* F-43m YPtSb(110) on Pm-3m BaSnO3(110): ML-r2SCAN+rVV10 with HSE06 band edges valence offset (film less substrate) 3.36 eV
* MgMoN₂(0001) (P6₃/mmc)/WSe₂(0001) (P6₃/mmc) heterostructure, fit 2: ML-r2SCAN+rVV10 with HSE06 band edges valence offset (film less substrate) 1.27 eV
* Pm-3m RbHgF3(110) on F-43m AlSb(100): ML-r2SCAN+rVV10 with HSE06 band edges valence offset (film less substrate) -1.81 eV
* K₂PtCl₄(111) (P4/mmm)/GeTe(100) (Fm3̄m) heterostructure: ML-r2SCAN+rVV10 with HSE06 band edges valence offset (film less substrate) -2.43 eV
* BeS(111)B (F4̄3m)/Sb₂TeSe₂(0001) (R3m) heterostructure, fit 2: ML-r2SCAN+rVV10 with HSE06 band edges valence offset (film less substrate) -0.54 eV
* Fm-3m KF(100) on Fd-3m Si(110): ML-r2SCAN+rVV10 with HSE06 band edges valence offset (film less substrate) -4.74 eV
* LaSeF(0001) (P6₃/mmc)/Ga₄GeO₈(201̄) (C2/m) heterostructure: ML-r2SCAN+rVV10 with HSE06 band edges valence offset (film less substrate) 3.78 eV
* Ba₂ZnAs₂(010) (Ibam)/BaTiO₃(010) (Amm2) heterostructure: ML-r2SCAN+rVV10 with HSE06 band edges valence offset (film less substrate) 3.24 eV